La4B5(110) surface [Pbam] | ML-r²SCAN | surface formation energy 0.8 J m⁻²
Rb2BaLi2SbP [Cc] | ML-r2SCAN+rVV10 | B_0 21 GPa
Ir(110)/1L-WS2 junction | ML-r2SCAN+rVV10 with HSE06 band edges (remark: this method failed a lab check) | barrier height Φ_Bn 0.9 eV
non-crystalline Zr22.7Ti10.7O66.7 | ML-r2SCAN with HSE06's shift (remark: a learned potential made the glass; this method failed a lab check) | predicted E_g (Tauc) 4.3 eV
a-Al2O3 with a largely disordered CaTl overlayer | ML-r²SCAN (remark: a learned potential made the glass) | unrelaxed work of separation 2.6 J m⁻²
MgS/GaAs0.875Sb0.125 heterojunction grown on Al0.5625Ga0.4375As(110) | ML-HSE06 with spin–orbit coupling (remark: this method failed a lab check) | conduction band discontinuity ΔE_c (positive if higher in GaAs0.875Sb0.125) -0.6 eV
AlAs0.1875P0.625Sb0.1875/GaAs0.875P0.125 heterojunction grown on GaAs(001) | ML-HSE06 with spin–orbit coupling (remark: this method failed a lab check) | conduction band discontinuity ΔE_c (positive if higher in GaAs0.875P0.125) 0.2 eV
Gd3CuGeCO9 [P-1] | ML-r²SCAN | total (electronic + ionic) dielectric constant 14
CaP11N12(10-10) surface [R32] | ML-r²SCAN | work function φ 5.1 eV
AlAs0.625Sb0.375/In0.125Ga0.875P heterojunction grown on InP(001) | ML-HSE06 with spin–orbit coupling (remark: this method failed a lab check) | conduction band discontinuity ΔE_c (positive if higher in In0.125Ga0.875P) -0.4 eV
Ca2Rh2Al(11-1) surface [C2/c] | ML-r²SCAN | surface formation energy 1.1 J m⁻²
LaScO3/Ba0.5Pb0.5HfO3 heterojunction grown on NdScO3(001) | an ML model of a dielectric-dependent hybrid with spin–orbit coupling (remark: this method failed a lab check) | conduction band discontinuity ΔE_c (positive if higher in Ba0.5Pb0.5HfO3) -1.8 eV
amorphous SiO2/HfO2 with an oxide layer of 50% Sm and 50% W, at 10.9×10¹⁴ cations/cm² | ML-r²SCAN (remark: a learned potential made the glass; this method failed a lab check; the HfO2 is largely crystalline) | V_t shift -0.30 V
Hf2ON2 [P2/c] | ML-HSE06 | ε_∞ 6.2
non-crystalline Zr10.7Ti9.3Hf7Si6.3O66.7 | ML-r2SCAN+rVV10 (remark: a learned potential made the glass) | E 118 GPa
Cs3(B12H12)Te [R-3m] | ML-r²SCAN | m_h 4 m_e
SrCa5Te6 [C2/m], substitutional lithium impurity at the calcium site | ML-HSE06 (remark: further charges may be stable) | acceptor ionization energy (0/-) 0.1 eV
Ti2AlC contact to O-terminated diamond(001) | ML-r2SCAN with HSE06 band edges (remark: this method failed a lab check) | barrier height Φ_Bn 3.5 eV
Mn13Fe3 [Amm2] | ML-r²SCAN | ΔE_f 0.1 eV atom⁻¹
SrAg2O4(101) surface [I4_1/a], from the bulk band edges | ML-HSE06 | E_vac − E_VBM 5.8 eV
Ta(110) bonded to CaTiO3(001) | ML-r2SCAN+rVV10 with HSE06 band edges | barrier height Φ_Bn 0.0 eV
non-crystalline In–Al–O–N (29.3 at.% In, 18.7 at.% Al, 12 at.% O and 40 at.% N) | ML-r2SCAN+rVV10 (remark: a learned potential made the glass) | mass density ρ_m 5.7 g/cm3
AgLa4AlO8(131) surface [Cmmm] | ML-r²SCAN | E_vac − E_VBM 5.0 eV
Li2NiInF8 [Ibam] | ML-r2SCAN+U (remark: without LO-TO splitting) | highest phonon wavenumber at q = 0 (without LO–TO splitting) 641 cm⁻¹